Surrogate-model predictions

{"formula": "orthorhombic TiSi(210)/hexagonal WN(0001) junction", "xc": "surrogate r²SCAN+rVV10", "W_sep [J/m²]": 4.82}